# Output of a DFT surrogate for possibly hypothetical materials

Q: What does ML-r²SCAN give for NbMn3Ta4Hf2 (space group P4/nmm)?
A: The shear modulus is 69 GPa.

Q: What does ML-r²SCAN give for RuCo13Ti10Sc6Mg2 (space group Immm)?
A: The shear modulus is 71 GPa.

Task: estimate the ML-r²SCAN result for MoZn2O5 (space group I41/amd).
Answer: shear modulus 34.1 GPa

Q: What does ML-r²SCAN give for Ga3CaAg4 (space group R-3m)?
A: The shear modulus is 17.9 GPa.